A fitted model's guesses (not calculations)

| compound | symmetry | case | method | remark | result |
|---|---|---|---|---|---|
| HgRh2Se4 | Fd-3m | Se interstitial (Se(i)), optimal growth conditions for forming the defect | ML-r2SCAN with HSE06 band edges | further charges may be stable | defect formation energy E^f for a mid-gap Fermi level 2.13 eV |
| hexagonal lead iodide (0001) [4H polytype]/cubic silicon(111) heterostructure, coincidence cell 3 | - | - | ML-r2SCAN+rVV10 with HSE06 band edges | - | valence-band offset (film minus the substrate) -1.52 eV |
| monolayer α-In2Se3 (tetrahedral indium down)/zirconium nitride (100) interface | - | - | ML-r2SCAN+rVV10 | - | unrelaxed separation energy per unit area 1.58 J/m2 |
| Ba2F2O2 | P2_1/c | - | ML-DFT (r2SCAN) | - | electron effective mass 1.16 m₀ |
| P6/mmm NbB2(0001) on I-42d CdGeAs2(110) | - | - | ML-r2SCAN+rVV10 | this method failed a lab check | work of separation (WoS) 3.14 J/m2 |
| InGaAs2(001) with a VPt3 overlayer | - | - | ML-r2SCAN with HSE06 band edges | this method failed a lab check | E_c − E_F at the interface 0.03 eV |
| B4CuLa3 | R-3 | - | ML-DFT (r2SCAN) | - | average linear thermal expansion coefficient at room temperature 9.8 ×10⁻⁶ K⁻¹ |
| cubic silver bromide (110) on a rhombohedral RbNdSe2(10-14) substrate | - | - | ML-r2SCAN+rVV10 | this method failed a lab check | work of separation (WoS) 0.73 J/m2 |
| B2OsRu | P-6m2 | osmium–ruthenium anti-site defect pair, charge: 0 | ML-DFT (r2SCAN) | - | E_f (close antisite pair) 0.03 eV |
| a-Sc-Si-Al-O (cation ratio Sc:Si:Al = 41:38:21) | - | - | ML-hybrid DFT (HSE06) | a learned potential made the glass | estimated electronic band gap taking tail states into account 5.51 eV |
| monoclinic strontium germanate (10-1) covered by cubic yttrium antimonide (100) | - | - | ML-r2SCAN+rVV10 with HSE06 band edges | this method failed a lab check | E_c − E_F at the interface 0.66 eV |
| aluminum arsenide (001) with a MgLa overlayer | - | - | ML-r2SCAN with HSE06 band edges | this method failed a lab check | E_c − E_F at the interface 0.39 eV |